Machine-learning estimates, not calculations

Crystal & Method & Remark & Result \\
\hline
LaMg$_2$(100) covered by ScPt$_3$(100) & ML-estimated r²SCAN+rVV10 & - & work of interfacial separation 3.7 J m-2 \\
Rh(110) covered by ZrRu(110) & ML-estimated r²SCAN+rVV10 & - & work of interfacial separation 5 J m-2 \\
RhF$_3$(0001) covered by Al(111) & ML-estimated r²SCAN+rVV10 & this method failed a lab check: work of separation & work of interfacial separation 4.7 J m-2 \\
WC(10-10) covered by Cs(100) & ML-estimated r²SCAN+rVV10 & - & work of interfacial separation 1 J m-2 \\
Sr$_3$SnO(100) covered by Ni$_3$Si(110) & ML-estimated r²SCAN+rVV10 & - & work of interfacial separation 2.6 J m-2 \\
TaNi$_2$(001) covered by hexagonal NbN(10-10) & ML-estimated r²SCAN+rVV10 & - & work of interfacial separation 3.1 J m-2 \\
YPt$_3$(111) covered by MoC(10-10) & ML-estimated r²SCAN+rVV10 & - & work of interfacial separation 3.8 J m-2 \\
TmIn$_3$(100) covered by TaSi$_2$(10-11) & ML-estimated r²SCAN+rVV10 & - & work of interfacial separation 2.4 J m-2 \\
P4132 Nb3Al2C(110) on Pm-3m Ca3SnO(110) & ML-estimated r²SCAN+rVV10 & this method failed a lab check: work of separation & work of interfacial separation 1.8 J m-2 \\
interface between Sc(0001) and GaN(11−20) & ML-estimated r²SCAN+rVV10 & this method failed its lab check & work of separation (WoS) 3.4 J m-2 \\
LiBr(100) covered by SiS$_2$(010) & ML-estimated r²SCAN+rVV10 & - & work of interfacial separation 0.3 J m-2 \\
V$_3$Si(100) covered by HoRh(110) & ML-estimated r²SCAN+rVV10 & - & work of interfacial separation 3.4 J m-2 \\
Pm-3m Sc3InN(100) on Aea2 Si2CN4(100) & ML-estimated r²SCAN+rVV10 & this method failed a lab check: work of separation & work of interfacial separation 2 J m-2 \\
Ba$_2$BiSbO$_6$(10-11) covered by Ag$_2$F(01-11) & ML-estimated r²SCAN+rVV10 & this method failed a lab check: work of separation & work of interfacial separation 0.7 J m-2 \\
TiIr$_3$(100) covered by Zr$_5$Si$_3$(10-10) & ML-estimated r²SCAN+rVV10 & - & work of interfacial separation 5.9 J m-2 \\
Ni$_2$B(110) covered by Ti$_5$Te$_4$(100) & ML-estimated r²SCAN+rVV10 & - & work of interfacial separation 1.7 J m-2 \\
ZrB$_{12}$(100) covered by WSi$_2$(001) & ML-estimated r²SCAN+rVV10 & - & work of interfacial separation 3.3 J m-2 \\
V$_8$N(110) covered by Ta$_2$C(01-11) & ML-estimated r²SCAN+rVV10 & - & work of interfacial separation 4.6 J m-2 \\
ZnIn$_2$Se$_4$(100) covered by PrOI(001) & ML-estimated r²SCAN+rVV10 & - & work of interfacial separation 0.2 J m-2 \\
interface between Al$_3$Sc(111) and B-terminated AlB$_2$(0001) & ML-estimated r²SCAN+rVV10 & this method has passed no lab check, and failed one on pairs that react & work of separation (WoS) 3 J m-2 \\
R32 Ni3S2(10-11) on P-3m1 Ag2F(01-11) & ML-estimated r²SCAN+rVV10 & - & work of interfacial separation 1.1 J m-2 \\
I4/mcm Hf2Si(211) on R-3m Ti5Al2C3(0001) & ML-estimated r²SCAN+rVV10 & - & work of interfacial separation 4 J m-2 \\
interface between Mo(110) and Hf-terminated HfB$_2$(0001) & ML-estimated r²SCAN+rVV10 & this method has passed no lab check, and failed one on pairs that react & work of separation (WoS) 5 J m-2 \\
interface between Sb(0001) and brookite-type TiO$_2$(110) & ML-estimated r²SCAN+rVV10 & this method failed a lab check: a work of adhesion's change between two substrates & work of separation (WoS) 0.3 J m-2 \\
Pnma SrRuO3(010) on R-3m LiCoO2(10-14) & ML-estimated r²SCAN+rVV10 & this method failed a lab check: work of separation & work of interfacial separation 2.8 J m-2 \\
WN(10-10) covered by Os(0001) & ML-estimated r²SCAN+rVV10 & - & work of interfacial separation 3.1 J m-2 \\
cubic C(111) covered by hexagonal NbN(10-11) & ML-estimated r²SCAN+rVV10 & this method failed a lab check: work of separation & work of interfacial separation 5.3 J m-2 \\
KF(100) covered by NbAu$_2$(10-11) & ML-estimated r²SCAN+rVV10 & this method failed a lab check: work of separation & work of interfacial separation 0.6 J m-2 \\
RbHgF$_3$(110) covered by SrCN$_2$(01-12) & ML-estimated r²SCAN+rVV10 & - & work of interfacial separation 0.9 J m-2 \\
TiPtGe(100) covered by As$_2$O$_5$(100) & ML-estimated r²SCAN+rVV10 & - & work of interfacial separation 2.9 J m-2 \\
TiO(20-1) covered by ZrIr$_3$(100) & ML-estimated r²SCAN+rVV10 & - & work of interfacial separation 4.3 J m-2 \\
ScRh$_3$(111) covered by TiAl$_3$(101) & ML-estimated r²SCAN+rVV10 & - & work of interfacial separation 4.2 J m-2 \\